Neural-network predictions for known or invented materials:

crystal & space group & case & functional & remark & result \\
\hline
AuZn/CdTe (001) & - & - & ML-r²SCAN with HSE06 band edges & this method failed a lab check & n-type barrier height 0.4 eV \\
Mg6Rh2La & P-3m1 & - & ML-r2SCAN meta-GGA & - & bulk modulus K 59 GPa \\
Ta2Ru3Si2 & R3m & - & ML-r2SCAN meta-GGA & - & shear modulus of elasticity 107 GPa \\
Cu2CdGeTeSe3 & Cm & In_Cd & ML-r²SCAN+rVV10 with HSE06 band edges & further charges may be stable & (+/0) charge transition level above the VBM 0.8 eV \\
Cs2LaYF8 & Pnma & 300 K & ML-r2SCAN meta-GGA & - & lattice contribution to thermal conductivity in the isotopically pure limit 1.2 W/(m K) \\
tetragonal Sr3SiO5 (101)/rhombohedral RbTmS2 (0001) heterointerface & - & - & ML-r²SCAN+rVV10 with HSE06 band edges & 4f levels left out & valence band discontinuity ΔE_v (positive if higher in Sr3SiO5) -1.7 eV \\
Bi2Ge2S5 & P-3m1 & - & ML-r2SCAN meta-GGA & - & electron band mass 0.3 mₑ \\
ZnTe2 & P-3m1 & - & ML-PBEsol with spin–orbit coupling & - & bulk resistivity at room temperature 40 uOhm cm \\
Ca3Pd20Si6 & P2/m & - & ML-r2SCAN meta-GGA & - & bulk modulus K 141 GPa \\
Zr–Si–B glass (74 at.% Zr, 8 at.% Si and 18 at.% B) & - & - & ML-r2SCAN meta-GGA & a learned potential made the glass; the modulus is about 15% above a fully relaxed glass's & E-modulus 98 GPa \\
Rh3Bi2Te2 & C2/m & (001) surface & an ML model of the study of adsorption in HSE06 (starting from r²SCAN+rVV10's structures) & - & adsorption energy E_ads of S at the HSE06 level 0.2 eV \\
ZrSiTe/GeS monolayer & - & - & ML-r²SCAN+rVV10 with HSE06 band edges & this method failed a lab check & n-type barrier height 1.7 eV \\
F-43m CdS(110) on P-3m1 BaMg2N2(0001) & - & - & ML-r²SCAN+rVV10 & this method failed a lab check & work of separation W_sep 0.9 J m⁻² \\
Fe12SiB5 & I422 & (110) surface & ML-r2SCAN meta-GGA & - & work function Φ 4.4 eV \\
Y5SbTe5 & C2/m & (101) surface & ML-r²SCAN+rVV10 & - & work function Φ 3.5 eV \\
C–N glass (56 at.% C and 44 at.% N, mass density 2.467 g cm⁻³) & - & - & ML-r2SCAN meta-GGA & a learned potential made the glass & static k value 8 \\
ordered Ta0.75Nb0.25V2 & P3m1 & - & ML-r2SCAN meta-GGA & - & estimated band-gap energy 0.0 eV \\
VP on AlGaN2(0001) & - & - & ML-r²SCAN with HSE06 band edges & this method failed a lab check & n-type barrier height 1.9 eV \\
BL AlGeSe3 & - & - & ML-r²SCAN+rVV10 & this method failed a lab check & ideal work of separation 0.25 J m⁻² \\
Ho3P2S & Immm & - & ML-r2SCAN meta-GGA & - & bulk resistivity at room temperature 15 uOhm cm \\
Sc8Ge3PSe4 & R-3m & - & ML-r2SCAN meta-GGA & - & bulk modulus K 83 GPa \\
Fm-3m Al(111) on P-3m1 AgScSe2(10-10) & - & - & ML-r²SCAN+rVV10 & this method failed a lab check & work of separation W_sep 1.0 J m⁻² \\
Sr2La2Pt3O10 & I4/mmm & - & ML-r2SCAN meta-GGA & - & shear modulus of elasticity 61 GPa \\
Ba0.5Sr0.5Ti0.5Ge0.5O3/BaTiO3 heterojunction, pseudomorphic on KNbO3(001) & - & - & an ML model of a dielectric-dependent hybrid with spin–orbit coupling & this method failed a lab check & conduction band discontinuity ΔE_c (positive if higher in BaTiO3) -1.1 eV \\
Ca3ScAlSb4 & Cc & Si_Sb, under the most favorable growth conditions for the defect & ML-r²SCAN+rVV10 with HSE06 band edges & further charges may be stable & defect formation energy at mid-gap 0.9 eV \\
trigonal Ta2C (01-11)/tetragonal AlInP2 (100) [zincblende (110)] contact & - & - & ML-r²SCAN+rVV10 with HSE06 band edges & this method failed a lab check & n-type barrier height 0.7 eV \\
BeSiSb2 & I-42d & Al on Si's site & an ML model of the study of a defect (r²SCAN, against HSE06's band edges) & further charges may be stable & defect formation energy E_f (E_F at midgap, most favorable chemical potentials) -0.1 eV \\
Fd-3m C(111) on I-42m Cu2CdSiTe4(001) & - & - & ML-r²SCAN+rVV10 with HSE06 band edges & - & valence band discontinuity ΔE_v (positive if higher in C) -1.1 eV \\
RhTe/Si (111), with interfacial Ir & - & - & ML-r2SCAN meta-GGA & - & specific interfacial energy -0.7 J m⁻² \\
SrAu2O4 & I4_1/a & F_O & ML-r²SCAN with HSE06 band edges & further charges may be stable & (+/0) charge transition level above the VBM 1.9 eV \\
Sc3SnP & Pm-3m & neutral V_Sn, Sn-rich & ML-r2SCAN meta-GGA & - & formation enthalpy 3.3 eV \\
Re(0001) on Li2SiO3(100) (lithium metasilicate structure) & - & - & ML-r²SCAN+rVV10 with HSE06 band edges & - & n-type barrier height 3.1 eV \\